Crystal; Space group; Case; Method; Remark; Result
C₁₃H₉F₂NO; P1̄; -; ML-r2SCAN+rVV10; -; m_e* 6.3 mₑ
Ru₂SrP₂; I4/mmm; (101) facet; ML-r2SCAN; -; E_vac − E_F 4.47 eV
Al₄AsP₃; Pmn2₁; (010) facet; ML-r2SCAN; -; surface energy per unit area 0.87 J m-2
HfZr2Te2S4; P312; neutral Zr vacancy, Zr-rich; ML-r2SCAN+rVV10; -; formation energy E_f 6.55 eV
amorphous Y₀.₆₇Si₀.₂₆Zr₀.₀₇O₁.₆₇; -; -; ML-r2SCAN+rVV10; a learned potential made the glass; formation energy per atom (E_form) -3.63 eV/atom
Zn₂GeSiP₄; I4̄; (110) facet; ML-r2SCAN; -; surface energy per unit area 0.99 J m-2
Mo (110)/MgCO₃ (101̄4); -; -; ML-r2SCAN+rVV10 with HSE06 band edges; -; electron Schottky barrier 2.32 eV
ReCeC₂; Cm; -; ML-r2SCAN; -; compression modulus 189 GPa
SnCa₂S₄; P2₁/m; (011) facet, from the bulk band edges; ML-HSE06; -; ionisation energy 5.79 eV
ScBiTe₃; R3m; Fe-on-Sc substitution (Fe_Sc), in the growth that favours it most; ML-r2SCAN+rVV10 with HSE06 band edges; further charges may be stable; defect formation energy at mid-gap 0.35 eV
P63/mmc Ru(0001) on P63/mmc LiO(10-10); -; -; ML-r2SCAN+rVV10 with HSE06 band edges; this method failed a lab check; electron Schottky barrier 3.26 eV
IrYO₃; Pnma; (001) facet, from the bulk band edges; ML-r2SCAN; -; ionisation energy 4.59 eV
Re₄O₉Cl₈; P1̄; (121) facet, from the bulk band edges; ML-HSE06; -; ionisation energy 7.56 eV
ZrO₂–RuSc interface, with 4.5 O/nm² at the interface; -; -; ML-r2SCAN; "a learned potential made the glass; this method failed a lab check"; metal gate effective work function 3.65 eV
amorphous Ta₀.₅₂Sr₀.₂₆B₀.₂₂O₁.₈₉; -; -; ML-r2SCAN+rVV10; a learned potential made the glass; formation energy per atom (E_form) -3.05 eV/atom
TaC2H2; R-3m; -; ML-vdW-DF-cx; -; predicted band-gap energy 0.00 eV